Task: estimate the ML-r²SCAN result for the a-SiO2/a-HfO2 heterostructure with a ternary oxide interlayer of 50 cation% Mg and 50 cation% Mo (remark: a learned potential made the glass; this method failed a lab check; the HfO2 is largely crystalline).
Answer: threshold voltage shift -0.23 V

Task: estimate the ML-r2SCAN+rVV10 result for the cubic GaN(100)/cubic In2O3(110) interface (remark: this method failed a lab check).
Answer: work of separation 2.9 J/m^2

Q: What does an ML model of a learned potential give for glassy Sb23Se46Si31?
A: The mass per unit volume is 3.9 g/cc.

Q: What does ML-r2SCAN+rVV10 give for C4Li7ONIBr in P-1?
A: The shear elastic modulus is 16 GPa.